Estimates, from a fitted model

For each compound: ML-estimated formation enthalpy per atom [eV/at.]; ML-estimated volume per atom [Å³]; ML-estimated Debye temperature θ_D [K]
SbMo₃ (#223): -0.04 16.6 380
Te₂₄Y₅: -0.69 33 150
TiSrSiO₅: -3.3 12.2 550
Sn₇Sr₂O₁₆: -2.2 12.6 430
Ni₀.₉₆Nb₀.₀₄O: -1.3 9.2 590
Mn₇GeO₁₂: -2.0 10.3 530
Cr₂LiCl₇: -1.5 21 260
Ru₀.₉W₀.₁Se₂ (#205): -0.56 17.8 370
Nb3Cu2: 0.00 15.5 340
WC4S4: 0.13 21 190
As2Se5: -0.08 27 160
Ag2FeSnO4: -1.2 13.7 280
Li2CuCl4: -1.6 19.5 250
AuCsI₄: -0.66 43 94
Cu₃KS₃: -0.57 18.8 250
Ta₂O₃: -2.6 12.6 390